Machine-learning estimates, not calculations

P63/mmc ScTe(10-11) on P-6m2 TaN(10-10) by surrogate r2SCAN+rVV10 => work of separation 2 J/m²
Fm-3m Au(100) on Fm-3m CsH(110) by surrogate r2SCAN+rVV10 (remark: this method failed a lab check: work of separation) => work of separation 1.1 J/m²